Estimates for ideal, clean interfaces

P63/mmc Zr2InN(0001) on Fm-3m Co2FeAl(111) by estimated r²SCAN+rVV10 → ideal work of separation 4.53 J m-2
cubic FeRh(111) covered by hexagonal Ru(0001) by estimated r²SCAN+rVV10 → ideal work of separation 4.33 J m-2
orthorhombic Pb3O4(110) covered by body-centered tetragonal In(101) by estimated r²SCAN+rVV10 (remark: this method failed a lab check: work of separation) → ideal work of separation 0.82 J m-2
C2/m Sc2Si2O7(110) on Fm-3m KF(100) by estimated r²SCAN+rVV10 → ideal work of separation 0.66 J m-2
Na(110) on TiO2(001) (brookite structure) by estimated r²SCAN+rVV10 (remark: this method failed a lab check: a work of adhesion's change between two substrates) → ideal work of separation 1.15 J m-2
hcp Lu(10-11) covered by B2 YAg(110) by estimated r²SCAN+rVV10 → ideal work of separation 2.24 J m-2
tetragonal Si3Ge(110) [diamond structure (100)] covered by cubic Yb(111) by estimated r²SCAN+rVV10 (remark: this method failed a lab check: work of separation) → ideal work of separation 2.27 J m-2
P-31m PbSb2O6(10-12) on P4/nmm SrTiN2(001) by estimated r²SCAN+rVV10 → ideal work of separation 1.48 J m-2
AuCu3-type TmIn3(111) covered by hexagonal NbN(10-10) by estimated r²SCAN+rVV10 → ideal work of separation 1.71 J m-2
hexagonal GaN(11-20) covered by perovskite CaSnO3(100) by estimated r²SCAN+rVV10 → ideal work of separation 1.73 J m-2
R-3c LaAlO3(11-20) on Fm-3m BaF2(111) by estimated r²SCAN+rVV10 → ideal work of separation 0.98 J m-2
cubic Mg2Ge(111) covered by α-W(100) by estimated r²SCAN+rVV10 (remark: this method failed a lab check: work of separation) → ideal work of separation 2.47 J m-2
I41/amd Sn(101) on P63/mmc Mg(10-10) by estimated r²SCAN+rVV10 → ideal work of separation 1.32 J m-2
P63/mmc Ti2AlN(10-10) on R-3m MoB2(10-11) by estimated r²SCAN+rVV10 → ideal work of separation 2.87 J m-2
cubic InAs(100) covered by cubic ScPtSb(110) by estimated r²SCAN+rVV10 → ideal work of separation 1.33 J m-2
Pnnm FeSe2(010) on P3121 GeO2(01-11) by estimated r²SCAN+rVV10 → ideal work of separation 1.18 J m-2